Compound  Symmetry  Functional  Surface energy [J/m2]
Ta5NbN10(010) slab  Amm2  ML-r2SCAN  1.24
Al3Ag2Y(20-21) slab  P6/mmm  ML-r2SCAN  1.19
HgZn8Ca3(11-23) slab  R3m  ML-r2SCAN  0.83
K3As2Se4(021) slab  C2/c  ML-r2SCAN  0.18